Estimated by a model fitted to DFT

4H-SiC, C_i-Li_i pair | ML-predicted HSE06 | binding energy (positive if they attract) (C_i(+1) + Li_i(+1) → C_i–Li_i(+2)): 0.21 eV
fluorite CeO2, I on O's site next to Sb on Ce's site | ML-predicted HSE06 | binding energy (positive if they attract) (I_O(+3) + Sb_Ce(+1) → I_O–Sb_Ce(+4)): 0.37 eV
InGaZnO4 (P2/m), zinc at a gallium site next to a vacant zinc site, an ordered alloy | ML-estimated HSE06 | neutral-state association energy: 1.27 eV
zinc-blende GaAs, extra K atom between lattice sites immediately neighbouring Si occupying one As site | ML-estimated HSE06 | neutral-state association energy: 1.74 eV
Si3N4, Br in interstitial configuration in charge state +3, β-phase | ML-predicted r2SCAN | diffusion barrier: 0.46 eV
CuAu-I ordered InGaAs2, Zn_In substitutional defect with a single Sr atom replacing In as its nearest neighbour, an ordered alloy | ML-estimated HSE06 | complex binding energy, Sr_In(-1) + Zn_In(-1) + 2 h⁺ → Sr_In–Zn_In(0): 0.04 eV
HfZrO4 (Pc), Ag_Hf substitution paired with Fe substituting for Hf, an ordered alloy | ML-predicted HSE06 | defect-pair binding energy for Ag_Hf(-1) + Fe_Hf(-1) → Ag_Hf–Fe_Hf(-2): 0.32 eV
bixbyite In2O3, P_O-Ti_In complex | estimated HSE06 | binding energy, neutral complex from neutral partners: 1.24 eV
wurtzite AlN (P63mc), one Ta atom in place of a host Al atom and the Li_Al substitutional defect side by side | ML-predicted HSE06 (remark: shallow levels aren't counted) | +2/+1 level below the conduction band minimum: 5.42 eV
wurtzite GaN (P63mc), first-neighbour pair formed by Ba at a site normally held by Ga and an interstitial N atom | ML-HSE06 | binding energy (positive if they attract) (Fermi level at the conduction band's bottom): -0.26 eV
silicon, Ag_Si-Al_Si complex | ML-HSE06 (remark: shallow levels aren't counted) | position of the 0/-1 level above the VBM: 0.62 eV
YOF (R-3m), Na_i with charge +1, rhombohedral | estimated HSE06 | kinetic barrier to long-range diffusion: 1.57 eV